Predictions of a model fitted to DFT for real and hypothetical materials (not calculations).

| formula | theory | remark | result |
|---|---|---|---|
| Pnma NdScO3(101) on Fm-3m BaSe(100) | ML-r2SCAN+rVV10 with HSE06 band edges | 4f levels left out | valence-band edge of NdScO3 above that of BaSe -1.74 eV |
| P63mc CdSe(10-10) on P43212 Y2Ge2O7(001), fit 2 | ML-r2SCAN+rVV10 with HSE06 band edges | - | valence-band edge of CdSe above that of Y2Ge2O7 2.60 eV |
| MgO (100)/SnF3 (100) interface | ML-r2SCAN+rVV10 with HSE06 band edges | - | valence-band edge of MgO above that of SnF3 0.38 eV |
| AlSb (100)/ε-GaSe (0001) interface | ML-r2SCAN+rVV10 with HSE06 band edges | - | valence-band edge of AlSb above that of GaSe 1.02 eV |
| P21/m TiS3(10-1) on P63/mmc YSF(0001) | ML-r2SCAN+rVV10 with HSE06 band edges | - | valence-band edge of TiS3 above that of YSF 1.14 eV |
| AgScO2 (01-12)/RbLaO2 (0001) interface, fit 3 | ML-r2SCAN+rVV10 with HSE06 band edges | - | valence-band edge of AgScO2 above that of RbLaO2 -2.48 eV |
| Pm-3m RbGeI3(100) on I41/a SrWO4(001) | ML-r2SCAN+rVV10 with HSE06 band edges | - | valence-band edge of RbGeI3 above that of SrWO4 3.97 eV |
| I-42d AgAlS2(101) on I-42d CuInS2(110), fit 2 | ML-r2SCAN+rVV10 with HSE06 band edges | - | valence-band edge of AgAlS2 above that of CuInS2 -0.75 eV |
| ZrS2 (0001)/BaSe (100) interface | ML-r2SCAN+rVV10 with HSE06 band edges | - | valence-band edge of ZrS2 above that of BaSe -1.10 eV |
| MgMoN2 (10-12)/SnO2 (100) interface, fit 2 | ML-r2SCAN+rVV10 with HSE06 band edges | - | valence-band edge of MgMoN2 above that of SnO2 3.29 eV |
| K3OI (100)/hexagonal BN (0001) interface, fit 2 | ML-r2SCAN+rVV10 with HSE06 band edges | - | valence-band edge of K3OI above that of BN 2.82 eV |
| GaSb (110)/CaS (100) interface | ML-r2SCAN+rVV10 with HSE06 band edges | - | valence-band edge of GaSb above that of CaS 1.66 eV |